# ML estimates for materials that may not exist (not calculations)

Q: What does an ML model of a learned potential give for non-crystalline Si₁₀As₁₆Te₃₄Se₄₀ (at.%)?
A: The mass density is 4.48 g/cm3.